None of the values below was calculated or measured; each is a machine-learned estimate of what the named method would yield. Some random noise has been added.

For an extra Sc atom between lattice sites at an interface site in the PtGe/Si(001) stack (remark: an idealized interface), estimated r2SCAN gives the dopant segregation energy as about -3.0 eV.
Using estimated HSE06, we find that the binding energy for the product of the Al_i defect falling into a vacant W site in bulk 2H-WS2 (remark: all defects neutral) is 4.44 eV.
The estimated r2SCAN film-substrate work of separation (including relaxation, with the impurity remaining on the surface where it is more stable) for Sr(111) in contact with Ta-ended Ta2N(10-11) (ε-Fe2N structure) across an interface containing 2.8e14 atoms/cm² of S (remark: not checked against measurements) is 1.8 J/m2.
In this work, the binding energy for the 1NN complex of a single Mg atom replacing Zn with H substituting for Te in ZnTe (remark: all defects neutral) at the estimated HSE06 level is 0.45 eV.
